Approximate values from a learned model for possibly hypothetical materials (not simulated directly)

Formula; Symmetry; Case; Method; Remark; Ionization potential [eV]
(102) triclinic LiP3 surface; P1, triclinic; from the bulk band edges; ML-HSE06 hybrid DFT; -; 5.12
(112) orthorhombic Dy4Ba5Rb2O12 surface; Pnma, orthorhombic; from the bulk band edges; ML-r2SCAN meta-GGA; 4f levels left out; 3.13
(210) monoclinic PbCsAsS4 surface; P21, monoclinic; from the bulk band edges; ML-HSE06 hybrid DFT; -; 5.82
NaCeSiS4; P21/m; (100) surface, from the bulk band edges; ML-HSE06 hybrid DFT; -; 5.44